{"compound": "trigonal NaFe(SeO₃)₂", "space_group": "P3̄m1", "system": "neutral vacancy on the Na sublattice (V_Na), sodium chemical potential at its upper limit", "method": "ML-r2SCAN", "formation enthalpy [eV]": 4.8}
{"compound": "Bi3In5S12", "space_group": "C2/m", "system": "Ge on S's site, in the growth that favours it most", "method": "ML-r2SCAN with HSE06 band edges", "remark": "further charges may be stable", "defect formation energy with E_F halfway between the VBM and CBM [eV]": 1.3}
{"compound": "(010) monoclinic ordered CuTe₀.₅S₁.₅ surface", "space_group": "Cc", "system": "from the bulk band edges", "method": "ML-r2SCAN", "E_vac − E_VBM [eV]": 5.2}
{"compound": "rhombohedral TeS₃", "space_group": "R3̄c", "method": "ML-r2SCAN", "remark": "without LO-TO splitting", "maximum zone-center phonon frequency (no LO-TO splitting) [cm⁻¹]": 377}
{"compound": "(301) tetragonal SmScGa₄O₈ surface", "space_group": "P4̄2₁m", "system": "from the bulk band edges", "method": "ML-r2SCAN", "remark": "4f levels left out", "E_vac − E_VBM [eV]": 5.7}
{"compound": "Cu4Cd2V6O21", "space_group": "P1", "method": "ML-HSE06", "predicted energy band gap [eV]": 3.5}
{"compound": "tetragonal Ba₂CrMn₂P₂O₂", "space_group": "I4/mmm", "method": "ML-r2SCAN", "remark": "without LO-TO splitting", "maximum zone-center phonon frequency (no LO-TO splitting) [cm⁻¹]": 443}
{"compound": "Ba (110) coating on C54-structured TiSi₂ (111)", "method": "ML-r2SCAN+rVV10", "remark": "this method failed a lab check", "ideal work of separation (W_sep) [J m-2]": 1.8}
{"compound": "monoclinic ordered Ba₀.₅Ca₁.₅AlTeO₆", "space_group": "P2₁/c", "method": "ML-r2SCAN+U", "remark": "without LO-TO splitting", "maximum zone-center phonon frequency (no LO-TO splitting) [cm⁻¹]": 781}
{"compound": "cubic Mg₉Sc₇In₁₁Pt₇", "space_group": "F4̄3m", "method": "ML-r2SCAN, quasi-harmonic to first order", "mean linear thermal expansion coefficient at 300 K from r2SCAN [ppm/°C]": 13}
{"compound": "amorphous Al54Ge27Na14Sn5 oxide", "method": "ML-r2SCAN+rVV10", "remark": "a learned potential made the glass", "formation energy E_f [eV/atom]": -2.6}
{"compound": "Fe₄₈Y₃₄Al₁₈ amorphous alloy (at.%)", "method": "ML-r2SCAN", "remark": "a learned potential made the glass", "formation energy E_f [eV/atom]": 0.0}
{"compound": "orthorhombic CaN₄", "space_group": "Pnma", "method": "ML-r2SCAN", "B_0 [GPa]": 53}
{"compound": "hexagonal Y₆Te₂Se", "space_group": "P6̄2m", "method": "ML-r2SCAN", "shear modulus [GPa]": 36}
{"compound": "orthorhombic Cs₂KLa₆O₁₀Cl", "space_group": "P2₁2₁2₁", "method": "ML-r2SCAN", "predicted energy band gap [eV]": 3.8}
{"compound": "Ru2TbIn", "space_group": "Fm-3m", "method": "ML-r2SCAN+rVV10", "ΔH_f [eV/atom]": -0.2}